Output of a DFT surrogate for possibly hypothetical materials (not simulated directly):

[ML-r2SCAN] monoclinic Ca3Rh4Ge4 (C2/m, monoclinic): shear modulus = 45 GPa
[ML-DD-RSH-CAM] orthorhombic ordered Cd0.5Mg0.5S (Pmc2_1, orthorhombic), sulfur-on-magnesium antisite defect (remark: further charges may be stable): transition level above valence band (+1/0) = 1.5 eV
[ML-HSE06 + spin-orbit coupling] In0.1875Ga0.8125As0.6875P0.3125/Al0.6875In0.3125P heterostructure grown on GaAs(001) (remark: this method failed a lab check): electron barrier from the first layer into the second = 0.0 eV
[ML-HSE06 + spin-orbit coupling] InP/In0.5625Al0.4375As0.9375P0.0625 heterostructure grown on In0.5625Al0.4375As(001) (remark: this method failed a lab check): electron barrier from the first layer into the second = 0.2 eV
[ML-r2SCAN] cubic Ho4Ir7Rh6 (Im-3m, cubic): shear modulus = 101 GPa
[ML-r2SCAN+rVV10] RuAl(110) on C-ended Ti3AlC(111) (antiperovskite structure) (remark: this method failed a lab check): work of separation = 4.7 J/m²
[ML-r2SCAN+rVV10] orthorhombic (NH4)2ZnF4 (Pmma, orthorhombic): shear modulus = 24 GPa
[ML-r2SCAN with HSE06's shift] glassy La28.8Hf3.8Si3.8Ta1.5O62.1 (remark: a learned potential made the glass; this method failed a lab check): predicted Tauc gap = 5.2 eV